Rh (111)/BiPO₄ (101̄0); ML-r²SCAN+rVV10 (remark: this method failed a lab check); work of separation per unit area 0.9 J m-2
Fe₃Si (100)/ScAl₃N₄ (010) [wurtzite (11-20)]; ML-r²SCAN+rVV10 (remark: this method failed a lab check); work of separation per unit area 2.5 J m-2
SiO₂ (101) [P4₃2₁2]/trigonal SiO₂ (101̄0); ML-r²SCAN+rVV10 (remark: this method failed a lab check); work of separation per unit area 3.9 J m-2
CsF (100)/Cu₂GeSe₃ (010); ML-r²SCAN+rVV10 (remark: this method failed a lab check); work of separation per unit area 0.3 J m-2
ZnGeN₂ (010)/zinc-blende BN (110), fit 2; ML-r²SCAN+rVV10 (remark: this method failed a lab check); work of separation per unit area 1.0 J m-2
Cu₃Ge (100)/Rb₂SnCl₆ (111); ML-r²SCAN+rVV10 (remark: this method failed a lab check); work of separation per unit area 0.3 J m-2
MoSi₂ (101)/GaSb (111)A, fit 2; ML-r²SCAN+rVV10 (remark: this method failed a lab check); work of separation per unit area 1.7 J m-2
Cu₃Sn (001)/TiAlN₂ (001) [rock salt (100)]; ML-r²SCAN+rVV10 (remark: this method failed a lab check); work of separation per unit area 1.8 J m-2
ZnAl₂O₄ (111)/TlAlF₄ (001); ML-r²SCAN+rVV10 (remark: this method failed a lab check); work of separation per unit area 1.6 J m-2
HoTe (100)/MgSiO₃ (100) [C2/c]; ML-r²SCAN+rVV10 (remark: this method failed a lab check); work of separation per unit area 0.7 J m-2
Pnnm RuAs2(101) on Immm Rb2PtS2(011); ML-r²SCAN+rVV10 (remark: this method failed a lab check); work of separation per unit area 0.7 J m-2
IrSi (101)/AlN (101̄0); ML-r²SCAN+rVV10 (remark: this method failed a lab check); work of separation per unit area 2.5 J m-2